Learned estimates of DFT results for real and hypothetical materials.

[ML-HSE06 with spin–orbit coupling] junction between In0.4375Ga0.5625As0.5Sb0.5 and AlSb on a (110) InAs substrate: predicted band gap of In0.4375Ga0.5625As0.5Sb0.5 = 0.298 eV
[ML-HSE06 with spin–orbit coupling] In0.6875Al0.3125P/GaAs on InP(110): predicted band gap of In0.6875Al0.3125P = 1.75 eV